Ti37Nb10C22 in R-3m by ML-r2SCAN => wavelength of the dip in reflectivity 479 nm
Ta5GaB2 in #140 by ML-r2SCAN => Poisson's coefficient ν 0.223
Zr4NbC5 in #166 by ML-r2SCAN => average interband dielectric loss factor ε″ over the 800–2500 nm band 19.2
Zr4ZnAl in #97 by ML-r2SCAN => wavelength of the dip in reflectivity 625 nm
GaSb/Al0.3125Ga0.6875As0.4375Sb0.5625 on InP(001) by ML-HSE06 + SOC => predicted band gap Eg of the second layer 1.11 eV
CaTaGaSn in #38 by ML-r2SCAN => volume-normalized absorption cross section of a small nanosphere in water (400–700 nm) 14.3 μm²/μm³
RhSbS in #198, at 300 K by ML-r2SCAN => volumetric heat capacity at constant volume 2.00 MJ/(m³ K)
KCr5S8 in #12, at 300 K by ML-r2SCAN => κ_lat (c axis) 2.29 W/m-K
Y4STe3 in #65 by ML-r²SCAN+rVV10 => density ρ 5.88 g cm⁻³
NaAl2Zn11Fe2Bi4 in #123 by ML-r2SCAN => density of states at the Fermi energy including spin-orbit interaction 0.262 per eV per atom
Sr3La3TePdN3 in P21/m by ML-r²SCAN+rVV10 => volume-normalized absorption cross section of a small nanosphere in water (700–1350 nm) 9.4 μm²/μm³
Na2BeSnS4 in #82 by ML-r²SCAN+rVV10 => mh* (ab plane) 1.36 m0